Surrogate-model predictions

The Ga_Al-Ni_i complex in rhombohedral LaAlO3 was studied in ML-predicted HSE06 (remark: shallow levels aren't counted), where its transition level above valence band (+2/+1) equals 2.26 eV.
Within surrogate HSE06, the nearest-neighbour configuration of Co at an interstitial site and interstitial Co in diamond cubic Si (space group Fd-3m) (remark: shallow levels aren't counted) is found to have an energy of the +1/0 transition above the valence band top of 0.77 eV.
Within estimated HSE06, Mo substituting for Sn beside Lu on the Sn site in litharge-type SnO (remark: shallow levels aren't counted) is found to have a ε(+1/0) above the valence band maximum of 0.59 eV.
Substitutional As on the N site next to a single N interstitial in w-AlN was studied in estimated HSE06 (remark: shallow levels aren't counted), where its transition level above valence band (+4/+3) equals 0.25 eV.
Zr on Hf's site next to interstitial H in monoclinic HfO2 was studied in ML-HSE06 (remark: shallow levels aren't counted), where its +1/-1 level relative to the VBM equals 4 eV.
Within estimated HSE06, one Te atom in place of a host O atom directly beside substitutional Ti on the Al site in theta-Al2O3 (space group C2/m) (remark: shallow levels aren't counted) is found to have a +4/+3 level, VBM-referenced of 0.14 eV.
Within surrogate HSE06, a nearest-neighbor pair of a Mo_La substitution and Al substituting for La in hexagonal La2O3 (remark: shallow levels aren't counted) is found to have a ε(0/-1) above the valence band maximum of 4.32 eV.
One Ga atom in place of a host Zr atom as a nearest neighbour of substitutional As on the O site in HfZrO4 (space group Pc) (an ordered alloy) was studied in ML-HSE06 (remark: shallow levels aren't counted), where its transition level above valence band (-2/-4) equals 5.53 eV.
A V_Y vacancy paired with an extra, interstitial C atom in cubic Y2O3 (space group Ia-3) was studied in ML-predicted HSE06 (remark: shallow levels aren't counted), where its location of ε(-3/-4) above the valence band edge equals 5.29 eV.
Within estimated HSE06, K on Si's site next to Li on Si's site in β-Si3N4 (remark: shallow levels aren't counted) is found to have a position of the -2/-3 level above the VBM of 3.17 eV.
Within ML-predicted HSE06, Lu at a site normally held by B next to La on the B sublattice in BN (space group F-43m) (remark: shallow levels aren't counted) is found to have a (+1/0) level measured from the valence band maximum of 1.3 eV.
A C_As substitution next to a Fe_Ga substitution in cubic GaAs was studied in surrogate HSE06 (remark: shallow levels aren't counted), where its ε(-1/-2) above the valence band maximum equals 0.93 eV.